Within ML-r²SCAN+U and HSE06, Sn(BF4)2 (stannous fluoborate) [C2/c] is found to have a static dielectric constant of 12.1. Within ML-r2SCAN meta-GGA, intermetallic Cs4BaAu6 [R-3c] is found to have an electron effective mass of 0.62 m_e. a-In9S91 was studied in ML-r2SCAN meta-GGA (remark: a learned potential made the glass), where its static dielectric constant equals 6.70. Within ML-r2SCAN meta-GGA, the (31-1) facet of Ta2VO3 (tantalum vanadium oxide) [C2/m] is found to have an adsorption energy of H by r2SCAN of -0.81 eV. Within ML-r²SCAN with HSE06's shift, amorphous B59Co38K3 oxide (remark: a learned potential made the glass; this method failed a lab check) is found to have an estimated Tauc gap of 4.22 eV. Na7O2 (sodium oxide) [I4/mmm] was studied in ML-r2SCAN meta-GGA, where its estimated band gap equals 0.00 eV. Within ML-r2SCAN meta-GGA, NaTiTaO5 (sodium titanium tantalum oxide) [C2/c] is found to have an electronic permittivity by r2SCAN of 4.30. Within an ML model of the study of a defect (r²SCAN, against HSE06's band edges, with one trapped carrier's self-interaction removed), interstitial H in Pb3O4 [P42/mbc] (remark: further charges may be stable) is found to have a defect's formation energy in mid-gap, under the growth that favours it of 0.46 eV. Within ML-r2SCAN meta-GGA, an YAg3As2S8(110) slab [C2/c] (from the bulk band edges) is found to have an ionization potential of 6.13 eV. A substitutional Cr impurity at the Mg site in MgTl2SiP4 [I-42m] was studied in ML-HSE06 hybrid DFT (remark: further charges may be stable), where its transition level above valence band (+1/0) equals 0.38 eV. The (10-14) surface of InF3 [R-3c] (from the bulk band edges) was studied in ML-r2SCAN meta-GGA, where its ionization potential equals 11.19 eV. Within ML-HSE06 hybrid DFT, MgLu2Se4 (magnesium lutetium selenide) [I-4] is found to have an electronic permittivity of 5.93. Within ML-r²SCAN+rVV10, Fr2S2 (francium sulfide) [Immm] is found to have a formation energy of -1.06 eV/atom. Within ML-r2SCAN meta-GGA, KReO2F4 [P-421m] is found to have a shear modulus of 9.3 GPa. Within an ML model of a learned potential, a-Ga20As7Te54Se19 is found to have a density of 5.21 g/cm³. Within ML-r2SCAN meta-GGA, CdY2SiO6 [R3] is found to have a hole mass of 3.3 m_e.